These calculated values have been blurred a little, so none is exact

{"formula": "GaAs", "case": "complex formed by Zn on the Ga site and a missing Ga atom", "xc": "approximate DFT-HSE06", "remark": "Zn_Ga–v_Ga can rearrange into a lower defect; v_Ga can rearrange into a lower defect", "binding energy (positive if they attract) (Zn_Ga(-1) + v_Ga(-2) → Zn_Ga–v_Ga(-3)) [eV]": 0.04}
{"formula": "rhombohedral LaAlO3", "sg": "R-3c", "case": "Hf on Al's site next to a vacancy of O", "xc": "approximate DFT-HSE06", "binding energy (positive if they attract) (Hf_Al(+1) + v_O(0) + e⁻ → Hf_Al–v_O(0)) [eV]": -0.17}
{"formula": "molybdenite (MoS2)", "sg": "P63/mmc", "case": "complex formed by C on the S site and Ta on the Mo site", "xc": "approximate DFT-HSE06", "binding energy (positive if they attract) (C_S(0) + Ta_Mo(-1) → C_S–Ta_Mo(-1)) [eV]": -0.02}
{"formula": "MgO", "case": "complex formed by N on the O site and Ti on the Mg site", "xc": "approximate DFT-HSE06", "binding energy (positive if they attract) (between neutral defects) [eV]": 3.6}